Output of a DFT surrogate for materials that may not exist (not calculations)

1. C10H12F8 (P21/c): ML-r²SCAN+rVV10 electron effective mass m* 3 m_e
2. Ti$_{3}$MnCo$_{7}$Pb$_{7}$Se$_{14}$O$_{48}$ (Cmc2$_{1}$): ML-HSE06 ion-clamped dielectric constant 4.1